Within an ML model of the study of adsorption in HSE06 (starting from r2SCAN's structures), a tetragonal NiBeSe(103) slab (space group P4/nmm) is found to have an energy of hydrogen adsorption with the Heyd–Scuseria–Ernzerhof (HSE06) functional of -0.25 eV.
Within ML-RPBE, a monoclinic WZnSiN₄(201) slab (space group Pm) is found to have a H adsorption energy (RPBE) of -0.85 eV.
Within ML-r²SCAN, a tetragonal V₂HfO(001) slab (space group P4/nmm) is found to have a H adsorption energy (r2SCAN) of 0.10 eV.
Within ML-RPBE, the (123) surface of ZrTi2Ru (space group Immm) is found to have a H adsorption energy (RPBE) of -0.96 eV.
Within an ML model of the study of adsorption in HSE06 (starting from r2SCAN's structures), a hexagonal CoHfB₄(21-31) slab (space group P6/mmm) is found to have an OH adsorption energy (HSE06) of -1.33 eV.
a tetragonal Zn₇Ni₂Ba₂(100) slab (space group P4mm) was studied in ML-BEEF-vdW, on RPBE's structures, where its BEEF-vdW adsorption energy of CO equals -1.38 eV.
The (11-2) surface of monoclinic zinc pyrophosphate (Zn₂P₂O₇) (space group C2/m) was studied in ML-r²SCAN, where its H adsorption energy (r2SCAN) equals 1.12 eV.
Within ML-RPBE, a cubic BePt₆Er₂(111) slab (space group Fm-3m) is found to have an O adsorption energy (RPBE) of 0.27 eV.
a trigonal Au₅Ru₂Sn₂Y₂(0001) slab (space group P-3m1) was studied in an ML model of the study of adsorption in HSE06+D4 (starting from r2SCAN's structures), where its hydrogen adsorption energy E_ads at the HSE06-D4 level equals 0.05 eV.
Within an ML model of the study of adsorption in HSE06+D4 (starting from r2SCAN's structures), an orthorhombic Al₅Pd₆(001) slab (space group Immm) is found to have a hydrogen adsorption energy E_ads at the HSE06-D4 level of -0.32 eV.
an orthorhombic IrNi₃Zr₄(001) slab (space group Pmm2) was studied in ML-RPBE, where its S adsorption energy (RPBE) equals -2.61 eV.
Within ML-RPBE, the (211) surface of Ag4GaSn (space group Imma) is found to have a N adsorption energy (RPBE) of 1.40 eV.